Values estimated by a neural network for real and hypothetical materials.

ML-r2SCAN+rVV10 run on Bi (No. 166), dilute Mg impurity finished: solution energy relative to the elemental solute = 0.4 eV
ML-DFT-r2SCAN run on Te5AgP (No. 123) finished: electron-phonon resistivity at 300 K = 37 uOhm cm
ML-r2SCAN+rVV10 run on BaLiAgS2 (P4/m), temperature: 300 finished: isotopically pure average lattice thermal conductivity at 300 K (r2SCAN, BTE) = 1.3 W m-1 K-1
ML-DFT-r2SCAN run on MgTe (P63mc), (10-10) surface finished: surface energy σ = 0.4 J m⁻²
ML-DFT-r2SCAN run on V4W5Mo (P4/mmm), (103) surface finished: r2SCAN-calculated adsorption energy E_ads for CH3 = -0.4 eV
ML-DFT-r2SCAN run on non-crystalline Ta0.41W0.13B0.46 (remark: a learned potential made the glass) finished: formation energy = -0.3 eV/atom
ML-DFT-r2SCAN run on AuCuV4 (No. 8) finished: bare plasma frequency ωpl = 2.8 eV
ML-DFT-r2SCAN run on fluorine in titanium at 850 K finished: grain boundary segregation free energy = -0.2 eV
ML-r2SCAN with HSE06 band edges run on orthorhombic ZnAs, O at the As position (O_As), optimal growth conditions for forming the defect (remark: further charges may be stable) finished: defect formation energy at mid-gap = 2.0 eV
ML-r2SCAN+rVV10 run on Zn6BeMgTe8 (No. 6), Mg–Zn exchange defect, charge: 0 finished: energy cost of swapping two nearby atoms = -0.1 eV
ML-DFT-r2SCAN run on MnGeO3 (No. 148), (0001) surface finished: surface energy σ = 0.8 J m⁻²
ML-DFT-r2SCAN run on Mg5W4 (No. 139) finished: bare plasma frequency ωpl = 3.9 eV
ML-HSE06 + SOC run on interface of In0.25Al0.5625Ga0.1875As with In0.125Al0.125Ga0.75As0.9375Sb0.0625 (substrate: GaAs(001)) (remark: this method failed a lab check) finished: barrier height for electrons going from In0.25Al0.5625Ga0.1875As to In0.125Al0.125Ga0.75As0.9375Sb0.0625 = -0.3 eV
ML-r2SCAN+rVV10 run on amorphous Hf64Y36 oxynitride with 22% N (remark: a learned potential made the glass) finished: formation energy = -3.3 eV/atom
ML-DFT-r2SCAN run on Ag2Cu2FeAl4Y18 (No. 119) finished: bare plasma frequency ωpl = 1.3 eV
ML-r2SCAN+rVV10 run on non-crystalline Mg0.94B0.06O1.03 (remark: a learned potential made the glass) finished: elastic modulus = 120 GPa